According to ML-r2SCAN meta-GGA, Be$_{15}$Mo$_{16}$Ti [F$\bar{4}$3m] has an E(lowest non-FM order) − E(FM) of 1 meV per magnetic atom.